Estimates, from a fitted model

For each compound: ML-estimated Debye temperature [K]; ML-estimated volume per atom [Å³]
NdCu3.2Cd0.8Au is 257 16.87
As2S2.51Se0.49 is 196 24.1
ZrGeCo is 407 15.46
Ca3Cd6Co6As6P4 is 280 18.20
V0.16Ta0.84 is 252 17.46
YO2Ge2 is 339 16.41
Ba0.89Ir3.6Rh0.4P12 is 398 16.39
Co2CuTe4 is 217 21.3
Ti3As is 330 16.06
LaRu3Se2 is 273 18.49